Values estimated by a neural network (not calculations).

[ML-r2SCAN+rVV10 with HSE06 band edges] R-3 La4Ti3O12(10-14) on Fd-3m La2Zr2O7(110): valence band offset ΔEv (positive if lower in La2Zr2O7) = 0.32 eV
[ML-r2SCAN+rVV10 with HSE06 band edges] SrCl2(111) [Fm-3m]/AgGaSe2(101) [I-42d]: valence band offset ΔEv (positive if lower in AgGaSe2) = -2.54 eV
[ML-r2SCAN+rVV10 with HSE06 band edges] BaAl2O4(0001) [P6322]/InF3(10-14) [R-3c]: valence band offset ΔEv (positive if lower in InF3) = 2.81 eV
[ML-r2SCAN+rVV10 with HSE06 band edges] AuI(001) [P42/ncm]/Xe(100) [Fm-3m]: valence band offset ΔEv (positive if lower in Xe) = 2.87 eV